Formula, Symmetry, System, Method, Remark, Result
KSb, P21/c, Ge on Sb's site, ML-r2SCAN+rVV10 with HSE06 band edges, further charges may be stable, E(-1/0) - E_VBM 0.83 eV
GdTl, P4/mmm, -, ML-r2SCAN meta-GGA, -, ρ(300 K) 33.9 μΩ-cm
Im-3m Nb(100) on R-3m Bi(0001), -, -, ML-r2SCAN+rVV10, this method failed a lab check, work of separation per unit area 2.23 J m-2
CaNbO3(001) surface, C2/c, -, ML-r2SCAN meta-GGA, -, ionization energy 3.42 eV
"S-Si-Ge glass (16 at.% Si and 15 at.% Ge, balance S)", -, -, ML-r2SCAN+D3, a learned potential made the glass, estimated electronic band gap ignoring tail states 2.60 eV
BaSn0.25Ti0.75O3/Ba0.5Sr0.5GeO3 interface (substrate: PrScO3(001)), -, -, an ML model of a dielectric-dependent hybrid + spin-orbit coupling, this method failed a lab check, conduction band discontinuity ΔEc (positive if higher in the second layer) -1.58 eV
MgNiPt2O6, Cmmm, point defect Ni_Pt, ML-HSE06 hybrid DFT, further charges may be stable, E(-1/0) - E_VBM 0.36 eV
Ca3MgAlCO2N, R3m, (11-20) surface, ML-r2SCAN meta-GGA, -, surface energy 1.30 J m-2
Y3Mg2ScPdRh2, Amm2, -, ML-r2SCAN meta-GGA, -, formation enthalpy -0.69 eV atom⁻¹
C4H7BrIAsS2, Cc, -, ML-r2SCAN+rVV10, -, electron effective mass m* 2.65 m_e
amorphous Al53Se47 oxide, -, -, ML-r2SCAN meta-GGA, a learned potential made the glass, formation energy E_f -2.33 eV atom⁻¹
amorphous Ti45Al34S21 oxide, -, -, ML-r2SCAN meta-GGA, a learned potential made the glass, estimated bandgap with tail states 2.82 eV